Surrogate-model predictions

We ran ML-estimated r²SCAN+rVV10 on hexagonal Ni₃N(101̄1)/orthorhombic BaGeO₃(001) (remark: this method failed a lab check: work of separation) and found that its work of interfacial separation is 1.36 J m⁻².
We ran ML-estimated r²SCAN+rVV10 on SiO₂(100) (I4̄2d)/trirutile Bi₂MgO₆(100) and found that its work of interfacial separation is 1.73 J m⁻².
When Pnma Cr3C2(101) on P63/mmc V2AlC(10-10) is calculated with ML-estimated r²SCAN+rVV10, the work of interfacial separation is 4.81 J m⁻².
We ran ML-estimated r²SCAN+rVV10 on hexagonal NbB₂(101̄1)/hexagonal YGa₂(112̄0) and found that its work of interfacial separation is 2.41 J m⁻².
When NaTl-type LiGa(110)/tetragonal BaNb₇O₉(001) is calculated with ML-estimated r²SCAN+rVV10, the work of interfacial separation is 1.15 J m⁻².
When C15 YPt₂(110)/rhombohedral LaCuO₃(112̄0) is calculated with ML-estimated r²SCAN+rVV10, the work of interfacial separation is 3.81 J m⁻².
We ran ML-estimated r²SCAN+rVV10 on hexagonal LaGa₂(0001)/tetragonal FeNi(001) and found that its work of interfacial separation is 3.13 J m⁻².
We ran ML-estimated r²SCAN+rVV10 on orthorhombic LaGaO₃(001)/cubic SrTiO₃(110) and found that its work of interfacial separation is 3.03 J m⁻².
We ran ML-estimated r²SCAN+rVV10 on rhombohedral Y₂C(101̄4)/perovskite Ti₃AlC(100) and found that its work of interfacial separation is 2.24 J m⁻².
We ran ML-estimated r²SCAN+rVV10 on cubic PtSn₂(111)/MoSi2-type OsAl₂(110) (remark: this method failed a lab check: work of separation) and found that its work of interfacial separation is 2.21 J m⁻².
When Fm-3m ZrC(100) on P42/mnm GeO2(100) is calculated with ML-estimated r²SCAN+rVV10 (remark: this method failed a lab check: work of separation), the work of interfacial separation is 1.14 J m⁻².
When tetragonal CoPt(101)/orthorhombic W₂C(101) is calculated with ML-estimated r²SCAN+rVV10, the work of interfacial separation is 4.04 J m⁻².